Output of a DFT surrogate for possibly hypothetical materials (not simulated directly):

[ML-r2SCAN+rVV10] CsRhP2O2Se5 (space group P1): electron effective mass = 1.23 electron masses
[ML-r2SCAN] Pt6Co2Ge (space group Ia-3): estimated band gap = 0.00 eV